Surrogate-model predictions

4H-SiC (P63mc), Be at an interstitial site and Sb substituting for C side by side; estimated HSE06; neutral binding energy: 0.46 eV